Rough figures, taken from calculations and perturbed at random.

The transition level below conduction band (0/-2) obtained with approximate HSE06 for the complex formed by a Ga-on-Hf substitution and a Ga-on-Hf substitution (Ga$_{\mathrm{Hf}}$–Ga$_{\mathrm{Hf}}$) in HZO (HfZrO$_{4}$) (Pc, ordered mixed crystal) (remark: the host may rearrange around Ga_Hf–Ga_Hf(0)) is 3.5 eV.
Result for the complex formed by substitutional P and substitutional Bi (P$_{\mathrm{Si}}$–Bi$_{\mathrm{Si}}$) in silicon-I, approximate HSE06 level, transition level below conduction band (+1/0): about 0.83 eV.
The approximate HSE06 number for the transition level below conduction band (0/-1) of the complex formed by a La-on-Zr substitution and a Cl-on-O substitution (La$_{\mathrm{Zr}}$–Cl$_{\mathrm{O}}$) in monoclinic zirconia (P2$_{1}$/c) is about 0.42 eV.
Our approximate HSE06 estimate of the transition level below conduction band (0/-1) for In on Ge's site next to N on Ge's site in diamond-cubic Ge (Fd-3m) is about -0.1 eV.
Approximate HSE06 transition level below conduction band (+1/0) for a Zr-on-Al substitution (Zr$_{\mathrm{Al}}$) in α-alumina (R-3c): about 1.6 eV.
Going by approximate HSE06, the transition level below conduction band (+3/+2) for Ba on Hf's site next to N on O's site in monoclinic HfO2 (P21/c) (remark: the host may rearrange around Ba_Hf–N_O(+3)) should be about 4.72 eV.
In approximate HSE06, the transition level below conduction band (-1/-2) associated with the complex formed by a C monovacancy and an Al-on-Si substitution (V$_{\mathrm{C}}$–Al$_{\mathrm{Si}}$) in 4H-silicon carbide (P6$_{3}$mc) is -0.2 eV.
The entry for Mo on W's site next to interstitial H in 2H-WSe2 (P63/mmc) records the approximate HSE06 transition level below conduction band (+1/0) as about 1.27 eV.
The approximate HSE06 number for the transition level below conduction band (+1/0) of the complex formed by an interstitial H atom and substitutional Se (H$_{\mathrm{i}}$–Se$_{\mathrm{Si}}$) in c-silicon is about 0.7 eV.
The table lists the approximate HSE06 transition level below conduction band (-1/-2) for a B monovacancy (V$_{\mathrm{B}}$) in boron nitride (BN) (F-43m) as 3.12 eV.
Result for the complex formed by a F-on-O substitution and a C-on-O substitution (F$_{\mathrm{O}}$–C$_{\mathrm{O}}$) in alpha-quartz silica (P3$_{2}$21) (remark: C_O–F_O(0) has rearranged away from the named sites; C_O–F_O(-1) has rearranged away from the named sites), approximate HSE06 level, transition level below conduction band (0/-1): 3.59 eV.
In the approximate HSE06 description of the complex formed by a C self-interstitial and a Cl-on-C substitution (C$_{\mathrm{i}}$–Cl$_{\mathrm{C}}$) in 4H-silicon carbide (remark: Cl_C–C_i(0) has rearranged away from the named sites; Cl_C–C_i(-1) has rearranged away from the named sites), the transition level below conduction band (0/-1) is 0.40 eV.
